ML-r²SCAN+rVV10 with HSE06 band edges predicts that cubic NbFeSb (110) deposited on cubic ScF3 (110), fit 2 has a band offset VBM(NbFeSb) − VBM(ScF3) of 6.05 eV.

ML-r²SCAN+rVV10 with HSE06 band edges predicts that cubic Lu2Ti2O7 (100) deposited on tetragonal HfSiO4 (110) has a band offset VBM(Lu2Ti2O7) − VBM(HfSiO4) of 0.56 eV.

ML-r²SCAN+rVV10 with HSE06 band edges predicts that hexagonal KSnAs (10-10) deposited on cubic BP (110) has a band offset VBM(KSnAs) − VBM(BP) of 1.06 eV.

ML-r²SCAN+rVV10 with HSE06 band edges predicts that R-3c CaCO3(21-34) on R-3m RbHoSe2(10-14), fit 3 (remark: 4f levels left out) has a band offset VBM(CaCO3) − VBM(RbHoSe2) of -2.71 eV.

ML-r²SCAN+rVV10 with HSE06 band edges gives Fddd RuGa2(001) on Pm-3m LaAlO3(110) a band offset VBM(RuGa2) − VBM(LaAlO3) of 3.74 eV.

ML-r²SCAN+rVV10 with HSE06 band edges gives tetragonal PtS (101) deposited on cubic In2O3 (100) a band offset VBM(PtS) − VBM(In2O3) of 2.02 eV.

ML-r²SCAN+rVV10 with HSE06 band edges predicts that Fm-3m CaF2(110) on P63/mmc MoTe2(0001) has a band offset VBM(CaF2) − VBM(MoTe2) of -3.89 eV.

ML-r²SCAN+rVV10 with HSE06 band edges predicts that triclinic Te3SeO8 (001) deposited on rhombohedral MgPdF6 (0001) has a band offset VBM(Te3SeO8) − VBM(MgPdF6) of 2.90 eV.

ML-r²SCAN+rVV10 with HSE06 band edges gives trigonal CaZn2As2 (10-11) deposited on rhombohedral SrUO4 (01-12) a band offset VBM(CaZn2As2) − VBM(SrUO4) of 3.27 eV.

ML-r²SCAN+rVV10 with HSE06 band edges gives Fm-3m CaF2(111) on Pnma PbSe(001) a band offset VBM(CaF2) − VBM(PbSe) of -4.96 eV.

ML-r²SCAN+rVV10 with HSE06 band edges gives cubic PbTe (100) deposited on hexagonal BeO (11-20) a band offset VBM(PbTe) − VBM(BeO) of 3.91 eV.

ML-r²SCAN+rVV10 with HSE06 band edges predicts that cubic BAs (111)B deposited on rhombohedral InSe (0001) has a band offset VBM(BAs) − VBM(InSe) of 0.55 eV.

ML-r²SCAN+rVV10 with HSE06 band edges predicts that hexagonal GaN (11-20) deposited on orthorhombic SrHfO3 (010) has a band offset VBM(GaN) − VBM(SrHfO3) of 1.51 eV.

ML-r²SCAN+rVV10 with HSE06 band edges gives rhombohedral CuCrO2 (11-20) deposited on cubic CuCl (100) a band offset VBM(CuCrO2) − VBM(CuCl) of -0.37 eV.

ML-r²SCAN+rVV10 with HSE06 band edges predicts that trigonal ThCu2P2 (0001) deposited on trigonal ZrSe2 (0001) has a band offset VBM(ThCu2P2) − VBM(ZrSe2) of 0.50 eV.

ML-r²SCAN+rVV10 with HSE06 band edges predicts that cubic Cu3NbS4 (110) deposited on cubic Rb2O (110), fit 2 has a band offset VBM(Cu3NbS4) − VBM(Rb2O) of -0.94 eV.

ML-r²SCAN+rVV10 with HSE06 band edges gives cubic Rb2O (111) deposited on hexagonal MoTe2 (0001) a band offset VBM(Rb2O) − VBM(MoTe2) of 0.30 eV.

ML-r²SCAN+rVV10 with HSE06 band edges predicts that R-3m BaTiF6(01-12) on I4/mmm Ca4Bi2O(001) has a band offset VBM(BaTiF6) − VBM(Ca4Bi2O) of -6.62 eV.

ML-r²SCAN+rVV10 with HSE06 band edges gives cubic CdTe (111)B deposited on tetragonal ZnF2 (101) a band offset VBM(CdTe) − VBM(ZnF2) of 4.00 eV.

ML-r²SCAN+rVV10 with HSE06 band edges gives Fm-3m KI(100) on F-43m SiGe(110) a band offset VBM(KI) − VBM(SiGe) of -2.03 eV.

ML-r²SCAN+rVV10 with HSE06 band edges gives cubic MgSc2S4 (100) deposited on cubic GaP (110) a band offset VBM(MgSc2S4) − VBM(GaP) of -1.34 eV.

ML-r²SCAN+rVV10 with HSE06 band edges predicts that orthorhombic CaSO4 (010) deposited on tetragonal Ba2ZrO4 (001) has a band offset VBM(CaSO4) − VBM(Ba2ZrO4) of -2.87 eV.

ML-r²SCAN+rVV10 with HSE06 band edges predicts that rhombohedral RbLuS2 (10-14) deposited on cubic Rb2TeCl6 (110) has a band offset VBM(RbLuS2) − VBM(Rb2TeCl6) of 1.90 eV.

ML-r²SCAN+rVV10 with HSE06 band edges gives Pm-3m TlCl(110) on R-3c AlF3(01-12) a band offset VBM(TlCl) − VBM(AlF3) of 6.29 eV.

ML-r²SCAN+rVV10 with HSE06 band edges predicts that trigonal Rb2PtC2 (11-20) deposited on cubic GaAs (100) has a band offset VBM(Rb2PtC2) − VBM(GaAs) of -0.07 eV.

ML-r²SCAN+rVV10 with HSE06 band edges gives tetragonal ThSiO4 (100) deposited on orthorhombic Rb2PtS2 (011) a band offset VBM(ThSiO4) − VBM(Rb2PtS2) of -3.53 eV.

ML-r²SCAN+rVV10 with HSE06 band edges predicts that cubic LiZnP (110) deposited on cubic Si (110), fit 2 has a band offset VBM(LiZnP) − VBM(Si) of -0.30 eV.

ML-r²SCAN+rVV10 with HSE06 band edges gives rhombohedral B (01-12) deposited on tetragonal SnO2 (100), fit 2 a band offset VBM(B) − VBM(SnO2) of 3.14 eV.

ML-r²SCAN+rVV10 with HSE06 band edges gives TiO2 (110) (P4_2/mnm) deposited on cubic SnTe (110) a band offset VBM(TiO2) − VBM(SnTe) of -3.29 eV.

ML-r²SCAN+rVV10 with HSE06 band edges gives hexagonal GaN (11-20) deposited on orthorhombic InPO4 (011) a band offset VBM(GaN) − VBM(InPO4) of 1.52 eV.

ML-r²SCAN+rVV10 with HSE06 band edges gives Fm-3m MnS(100) on Fm-3m KF(100) a band offset VBM(MnS) − VBM(KF) of 5.27 eV.

ML-r²SCAN+rVV10 with HSE06 band edges predicts that tetragonal MgF2 (100) deposited on orthorhombic BaAu2P4 (001) has a band offset VBM(MgF2) − VBM(BaAu2P4) of -6.30 eV.